Estimates, from a fitted model

Each compound, then its ML-estimated band gap [electron volts]
CeTmCO5 3.43
aluminum lead tin selenide Al2PbSnSe6 1.69
Bi0.9Dy0.1VO4 2.66
GeSnTe 0.43
CuInSe0.18S1.82 1.39
zinc gadolinium silver telluride ZnGdAgTe3 (#63) 1.17
KBe2AlO3F2 8.54
K5Ag3Te3SeS9 1.86
lanthanum scandium aluminum oxide La3Sc2Al3O12 5.71
lanthanum cerium nickel oxide La2.82Ce0.18Ni2O6.95 (#63) 1.73
FeN1.6O0.4Ce2S2 1.21
La0.3Pr2.7CBr5 1.00
Ga0.77In0.23As0.9Sb0.1 0.91
O27Ru6Y10 0.63
FeO6OsSr2 1.14
Rb3Nb2AsS11 2.04
indium ytterbium telluride In1.99Yb0.01Te3 1.04
SrPr0.76Tm0.24CuS3 2.29
Zn0.91V0.09O2 (I41/amd) 3.26
lithium gallium tin sulfide LiGa0.99Sn0.01S2 3.93
lanthanum mercury oxide La2HgO4 3.28
terbium bismuth vanadium oxide Tb0.07Bi0.93VO4 2.62
mercury zinc telluride Hg0.75Zn0.25Te 0.19
Rb3Gd4Ta3Si2O19 4.76